Estimated by a model fitted to DFT

| compound | space group | case | functional | result |
|---|---|---|---|---|
| zinc blende GaAs | - | defect pair of O at the As position and a Be interstitial | surrogate DFT-HSE06 | pairing energy for EF at midgap (positive = bound) 1.32 eV |
| zinc-blende GaP | F-43m | Cd on Ga's site next to N on P's site | surrogate DFT-HSE06 | pairing energy for (Cd_Ga-N_P)⁻¹ from Cd_Ga⁻¹ + N_P⁰ (positive = bound) 0.41 eV |
| monoclinic ZrO2 | #14 | defect pair of Zn at the Zr position and a Cl interstitial | ML-predicted DFT-HSE06 | pairing energy for (Zn_Zr-Cl_i)⁻¹ from Zn_Zr⁻² + Cl_i⁺¹ (positive = bound) 1.39 eV |
| diamond-cubic Ge | - | defect pair of substitutional Sr and substitutional Te | ML-estimated DFT-HSE06 | pairing energy for (Sr_Ge-Te_Ge)⁰ from Sr_Ge⁻² + Te_Ge⁺² (positive = bound) 1.59 eV |